Estimates, from a fitted model

The ML-estimated characteristic Debye temperature of CdNd<sub>6</sub>GeSe<sub>12</sub> is of order 178 K.